{"compound": "SrLi₂I₄", "space_group": "C2/m, no. 12", "method": "ML-r²SCAN", "r2SCAN Eg w/o SOC [eV]": 4.48}
{"compound": "Ga₂TeSF₂", "space_group": "P3̄m1, no. 164", "method": "ML-r²SCAN", "r2SCAN Eg w/o SOC [eV]": 1.41}
{"compound": "Y₂Ca₃N₄", "space_group": "C2/m, no. 12", "method": "ML-r²SCAN", "r2SCAN Eg w/o SOC [eV]": 0.55}
{"compound": "C₂₀H₂₀CuF₆N₄As", "space_group": "I4̄, no. 82", "method": "ML-r²SCAN", "r2SCAN Eg w/o SOC [eV]": 2.02}
{"compound": "C₂₂H₂₄Cd₂N₁₀O₁₂Se₂", "space_group": "P1̄, no. 2", "method": "ML-r²SCAN", "r2SCAN Eg w/o SOC [eV]": 2.99}
{"compound": "Ca5Sb3H", "space_group": "I4/mcm", "method": "ML-r²SCAN", "r2SCAN Eg w/o SOC [eV]": 0.80}
{"compound": "Ac₂Se₃", "space_group": "I4₁/a, no. 88", "method": "ML-r²SCAN", "r2SCAN Eg w/o SOC [eV]": 2.14}
{"compound": "RbInH3", "space_group": "I4/mmm", "method": "ML-r²SCAN", "r2SCAN Eg w/o SOC [eV]": 2.46}
{"compound": "CoKO₂", "space_group": "R3̄m, no. 166", "method": "ML-r²SCAN", "r2SCAN Eg w/o SOC [eV]": 1.92}
{"compound": "AgKGeF₆", "space_group": "P312, no. 149", "method": "ML-r²SCAN", "r2SCAN Eg w/o SOC [eV]": 3.38}
{"compound": "K2PtSeS", "space_group": "P41", "method": "ML-r²SCAN", "r2SCAN Eg w/o SOC [eV]": 1.45}
{"compound": "potassium oxide", "space_group": "Fm3̄m, no. 225", "method": "ML-r²SCAN", "r2SCAN Eg w/o SOC [eV]": 2.28}
{"compound": "SrSnTe2", "space_group": "P4/mmm", "method": "ML-r²SCAN", "r2SCAN Eg w/o SOC [eV]": 0.57}
{"compound": "La₄Rb₃CsTe₁₆", "space_group": "P1̄, no. 2", "method": "ML-r²SCAN", "r2SCAN Eg w/o SOC [eV]": 0.78}
{"compound": "H₁₅C₁₆SeN₃Cl₄", "space_group": "C2/c, no. 15", "method": "ML-r²SCAN", "r2SCAN Eg w/o SOC [eV]": 2.03}
{"compound": "In3Ga3As2Se6", "space_group": "Pm", "method": "ML-r²SCAN", "r2SCAN Eg w/o SOC [eV]": 0.77}
{"compound": "TlLaF6", "space_group": "R-3", "method": "ML-r²SCAN", "r2SCAN Eg w/o SOC [eV]": 4.53}
{"compound": "AgLaMgSe₃", "space_group": "Cmcm, no. 63", "method": "ML-r²SCAN", "r2SCAN Eg w/o SOC [eV]": 1.78}
{"compound": "AgHgTl₂Br₄", "space_group": "C2/m, no. 12", "method": "ML-r²SCAN", "r2SCAN Eg w/o SOC [eV]": 1.26}
{"compound": "Nb₆Zr₄KCsO₂₄", "space_group": "R3̄c, no. 167", "method": "ML-r²SCAN", "r2SCAN Eg w/o SOC [eV]": 3.47}
{"compound": "Sr₂SeTe", "space_group": "P4̄m2, no. 115", "method": "ML-r²SCAN", "r2SCAN Eg w/o SOC [eV]": 2.53}
{"compound": "potassium hexafluorohafnate", "space_group": "P2₁/c, no. 14", "method": "ML-r²SCAN", "r2SCAN Eg w/o SOC [eV]": 8.00}
{"compound": "P₁₅H₁₃GeO₄", "space_group": "P1̄, no. 2", "method": "ML-r²SCAN", "r2SCAN Eg w/o SOC [eV]": 2.94}
{"compound": "CrAl₂InS₆", "space_group": "C2/c, no. 15", "method": "ML-r²SCAN", "r2SCAN Eg w/o SOC [eV]": 1.49}
{"compound": "Y₆Ce₃Rb₆K₂S₃₆", "space_group": "P1̄, no. 2", "method": "ML-r²SCAN", "r2SCAN Eg w/o SOC [eV]": 0.71}
{"compound": "Ba3Ca3Ge3N2O17", "space_group": "P-3m1", "method": "ML-r²SCAN", "r2SCAN Eg w/o SOC [eV]": 2.65}
{"compound": "C₇H₁₆F₃KO₃S", "space_group": "P1̄, no. 2", "method": "ML-r²SCAN", "r2SCAN Eg w/o SOC [eV]": 5.20}
{"compound": "MgInCsCl₆", "space_group": "P312, no. 149", "method": "ML-r²SCAN", "r2SCAN Eg w/o SOC [eV]": 4.58}
{"compound": "Cu₂SiO₅", "space_group": "P2₁, no. 4", "method": "ML-r²SCAN", "r2SCAN Eg w/o SOC [eV]": 0.55}
{"compound": "Cs8CdIn10", "space_group": "P4/nnc", "method": "ML-r²SCAN", "r2SCAN Eg w/o SOC [eV]": 0.62}
{"compound": "CuSb₄N₆H₁₈S₇", "space_group": "P1̄, no. 2", "method": "ML-r²SCAN", "r2SCAN Eg w/o SOC [eV]": 1.16}
{"compound": "Sr₃B₂N₄", "space_group": "Pm3̄m, no. 221", "method": "ML-r²SCAN", "r2SCAN Eg w/o SOC [eV]": 2.40}